Surrogate-model predictions

| Crystal | Functional | Remark | Work of separation [J/m^2] |
|---|---|---|---|
| V$_2$AlC(0001) grown on CaSnF$_6$(01$\bar{1}$2) | ML-predicted r2SCAN+rVV10 | this method failed a lab check: work of separation | 2.69 |
| Ti$_3$Al(10$\bar{1}$0) grown on IrSi(011) | ML-predicted r2SCAN+rVV10 | - | 4.16 |
| P-3m1 PtSe2(0001) on P63/mmc Ti2GaC(0001) | ML-predicted r2SCAN+rVV10 | - | 2.84 |
| TaRu(111) grown on Ru$_5$Si$_3$(110) | ML-predicted r2SCAN+rVV10 | - | 5.38 |
| NbB(010) grown on Ba$_2$ZrS$_4$(001) | ML-predicted r2SCAN+rVV10 | this method failed a lab check: work of separation | 1.56 |
| YZn(100) grown on SiO$_2$(001) [I$\bar{4}$2d] | ML-predicted r2SCAN+rVV10 | this method failed a lab check: work of separation | 3.35 |
| Ag(110) grown on Pt$_2$Si(100) | ML-predicted r2SCAN+rVV10 | - | 2.63 |
| Li(110)–LaInO$_3$(010) interface | ML-predicted r2SCAN+rVV10 | this method failed a lab check: a work of adhesion's change between two substrates | 3.37 |
| AlSb(110) grown on PdSe$_2$(001) | ML-predicted r2SCAN+rVV10 | - | 0.26 |
| GdScO$_3$(100) grown on Bi$_2$S$_3$(100) | ML-predicted r2SCAN+rVV10 | - | 0.68 |
| TiB$_2$(10$\bar{1}$1) grown on Mo$_3$Ga(110) | ML-predicted r2SCAN+rVV10 | - | 4.56 |
| V$_3$B$_4$(001) grown on AuZn(110) | ML-predicted r2SCAN+rVV10 | - | 3.24 |
| Os(0001) grown on β-W(111) | ML-predicted r2SCAN+rVV10 | - | 5.99 |
| YCu$_5$(11$\bar{2}$1) grown on hexagonal Co(10$\bar{1}$0) | ML-predicted r2SCAN+rVV10 | - | 3.3 |
| Ni(100) grown on YPd$_3$(111) | ML-predicted r2SCAN+rVV10 | - | 3.44 |
| SrSn(001) grown on ZrPtGe(101) | ML-predicted r2SCAN+rVV10 | - | 1.75 |
| perovskite CaSnO$_3$(010) grown on Cs$_2$S(001) | ML-predicted r2SCAN+rVV10 | - | 0.66 |
| SnF$_3$(110) grown on LaYO$_3$(001) | ML-predicted r2SCAN+rVV10 | - | 1.17 |
| SmRh(100) grown on Ta$_5$Si$_3$(110) | ML-predicted r2SCAN+rVV10 | - | 5.01 |
| NbRh$_3$(100) grown on BaWO$_4$(001) | ML-predicted r2SCAN+rVV10 | this method failed a lab check: work of separation | 1.69 |
| SrRuO$_3$(010) grown on ZrPtGe(100) | ML-predicted r2SCAN+rVV10 | - | 5.46 |
| TaMoN(001) grown on CsF(100) | ML-predicted r2SCAN+rVV10 | this method failed a lab check: work of separation | 0.93 |
| Fd-3m LiGa(111) on Fm-3m TaN(100) | ML-predicted r2SCAN+rVV10 | - | 1.44 |
| YPt$_3$(110) grown on LiPd(10$\bar{1}$0) | ML-predicted r2SCAN+rVV10 | - | 3.68 |